Pb(111) on MgSiN2(100) (β-NaFeO2 structure) was studied in ML-r²SCAN+rVV10 (remark: this method failed a lab check), where its work of separation equals 1.02 J/m².

SrCaGa4S8 (Pmc21) was studied in ML-G0W0 with spin-orbit coupling, where its estimated band gap equals 4.22 eV.

The (20-21) surface of Mg2Ge3O8 (P63mc) was studied in ML-r²SCAN+U, where its ionization energy equals 7.18 eV.

PdTe in contact with Si (110), with segregated O was studied in ML-DFT (r2SCAN), where its interface energy equals -0.68 J/m².

cubic VFeSb was studied in ML-hybrid DFT (HSE06), where its electronic permittivity equals 22.3.

the Hf (0001)–InSe monolayer interface was studied in ML-r²SCAN+rVV10 with HSE06 band edges (remark: this method failed a lab check), where its electron barrier equals 0.98 eV.

Within ML-DFT (r2SCAN), amorphous Ge63Ta31Be6 oxynitride with 24% N (remark: a learned potential made the glass) is found to have a formation energy of -1.98 eV/atom.

CsCeF5 (P21/c) was studied in ML-hybrid DFT (HSE06), where its estimated band gap equals 4.83 eV.

Within ML-DFT (r2SCAN), amorphous 82In2O3-10Y2O3-8Ga2O3 (mol%) (remark: a learned potential made the glass) is found to have a static dielectric constant of 16.1.

Within ML-DFT (LDA), the (221) facet of Mo3Au (#223) is found to have a surface energy of 3.02 J/m².

Within ML-DFT (r2SCAN), Be2BPN4 (I-42m) is found to have a static dielectric constant of 8.4.

Within ML-r²SCAN+rVV10, Rb18YbI9Br5Cl6 (P-43m) is found to have a shear modulus of 6.9 GPa.

the ZrSiS–HfSe2 monolayer interface was studied in ML-r²SCAN+rVV10, where its unrelaxed work of separation equals 0.27 J/m².

MnMo2Ru (#38) was studied in ML-DFT (r2SCAN), where its shear modulus equals 93 GPa.

the Ir (100)–SnSe2 monolayer interface was studied in ML-r²SCAN+rVV10 with HSE06 band edges (remark: this method failed a lab check), where its electron barrier equals 0.27 eV.

Within ML-r²SCAN+U, Ba3CaNiO5 (P4/nmm) (remark: without LO-TO splitting) is found to have a highest zone-center phonon of 574 cm⁻¹.